Estimates, from a fitted model

compound | ML-estimated bandgap [eV]
Cs2As0.8Sb3.2O11 3.3
EuLiSbSe3 1.3
K2Ga2GeS6 3.2
K3H10Cl5O21 8.0
HgH6C6NOF2 3.0
BaCu2P2O8 2.7
InSb0.12P0.88 1.1
SrScAgS3 2.3